{"formula": "ScAu5Al4", "sg": "P4/mmm", "xc": "ML-r2SCAN", "formation energy from the elements [eV/atom]": -0.50}
{"formula": "Er3InS6", "sg": "Cmc21", "xc": "ML-r2SCAN", "formation energy from the elements [eV/atom]": -1.99}
{"formula": "Bi17TeMo7S42", "sg": "P6/mmm", "xc": "ML-r2SCAN+rVV10", "formation energy from the elements [eV/atom]": -0.46}
{"formula": "Rb2Li2PuFe4S10", "sg": "P1", "xc": "ML-r2SCAN+rVV10", "formation energy from the elements [eV/atom]": -1.07}